Values estimated by a neural network.

Calculations on LaYAl4Zn4Ag2 [I-4m2] with ML-r2SCAN yield a σ_abs/V for a small spherical nanoparticle in water at λ = 700–1350 nm of 4.59 μm²/μm³.
Calculations on Zn(Te) in Be3ZnTe4 [P-43m] (in the growth that favours it most) with ML-r²SCAN with HSE06 band edges (remark: further charges may be stable) yield a formation energy (charge +2, Fermi level at VBM) of 1.83 eV.
Calculations on the (001) surface of WO3 [C2/m] with ML-r²SCAN+rVV10 yield a mean of the two principal surface stresses (tension positive) of 1.51 N/m.
With ML-r²SCAN+U, we obtain for the InTi2P3O12(021) surface [P2] (from the bulk band edges) an E_vac − E_CBM of 4.81 eV.